Surrogate-model predictions for real and hypothetical materials (not calculations).

With an ML model of a dielectric-dependent hybrid + spin-orbit coupling, we obtain for the NaSb0.75Nb0.25O3/KNbO3 interface, strained to Ba0.5Sr0.5Sn0.25Ge0.75O3 (001) (remark: this method failed a lab check) a conduction band step from NaNb0.25Sb0.75O3 to KNbO3 of -0.64 eV.